Neural-network predictions (not simulated directly).

ML-r2SCAN+rVV10 with HSE06 band edges gives cubic TiN(100) on top of cubic GaAs(100) (remark: this method failed a lab check) a Schottky barrier height for electrons of 0.68 eV.
ML-r2SCAN+rVV10 predicts that ordered LaAs$_{0.5}$P$_{0.5}$ (No. 166) has an estimated electronic band gap of 0.00 eV.
ML-r2SCAN predicts that the (001) surface of ZrTi2As3 (Cmcm) has a workfunction of 4.30 eV.
ML-r2SCAN predicts that La$_2$Ta$_3$Nb$_3$Se$_{12}$ (No. 182) has a ΔH$_f$ of -1.33 eV atom⁻¹.
ML-r2SCAN with HSE06 band edges gives ZrRuSi deposited on AlN(000-1) (remark: this method failed a lab check) a Schottky barrier height for electrons of 2.37 eV.
ML-r2SCAN predicts that Ag with In in solid solution (700 K) has a free energy of solute segregation to grain boundaries of -0.12 eV.
ML-HSE06 gives the (111) face of LaBOSe$_2$ (No. 57) (from the bulk band edges) an ionization potential of 5.73 eV.
ML-r2SCAN predicts that MnMo$_2$N$_3$ (No. 193) has a ΔH$_f$ of -0.55 eV atom⁻¹.
ML-r2SCAN predicts that Sc4PtCo (P4/mmm) has a modulus of elasticity in shear of 43.7 GPa.
ML-r2SCAN+U gives La$_3$Al$_2$VO$_9$ (No. 12) a hole effective mass of 11.9 m_0.
ML-r2SCAN gives the As–In exchange defect in InAs (No. 216) (charge: 0) a ΔE for site exchange of a nearby atom pair of 2.88 eV.
an ML model of the study of a defect (r2SCAN+rVV10, against HSE06's band edges) gives a chromium-on-magnesium substitution in BaMgBiF (No. 129) (remark: further charges may be stable) a defect formation energy for a midgap Fermi level, minimized over the allowed atomic chemical potentials of 0.53 eV.
ML-r2SCAN gives Ni$_{84}$Si$_{16}$ metallic glass (remark: a learned potential made the glass; the modulus is about 15% above a fully relaxed glass's) an E of 127 GPa.
ML-r2SCAN+rVV10 with HSE06 band edges predicts that Cmcm CrB(010) on Pa-3 RuTe2(100) (remark: this method failed a lab check) has a Schottky barrier height for electrons of -0.43 eV.
ML-r2SCAN gives the (110) face of Zn$_2$SeO (No. 122) an ionization potential of 6.02 eV.
ML-r2SCAN+rVV10 gives amorphous 54.2SnO$_2$·25.3ZnO·10.8In$_2$O$_3$·9.6La$_2$O$_3$ (remark: a learned potential made the glass) a formation energy of -2.04 eV atom⁻¹.